Learned estimates of DFT results for materials that may not exist (not calculations).

formula, space group, case, functional, result
orthorhombic radium zirconium titanium oxide (Ra₄ZrTi₂O₁₀), "Cmcm, orthorhombic", (010) surface, an ML model of the study of adsorption in HSE06+D4 (starting from r2SCAN's structures), CO adsorption energy (HSE06+D4) -0.60 eV
(411) tetragonal intermetallic Ni₅Pd₄ surface, "I4/mmm, tetragonal", -, ML-r²SCAN, WF 4.64 eV